Properties predicted by machine learning for possibly hypothetical materials (not simulated directly).

Formula & Theory & Remark & CBO (β-Al$_{1.25}$In$_{0.25}$Ga$_{0.5}$O$_3$ relative to β-Al$_{0.25}$Ga$_{1.75}$O$_3$) [eV] \\
\hline
β-Al0.25Ga1.75O3/β-Al1.25In0.25Ga0.5O3 on β-Al0.25In0.25Ga1.5O3(−201) & an ML model of a dielectric-dependent hybrid with spin–orbit coupling & this method failed a lab check & 0.6 \\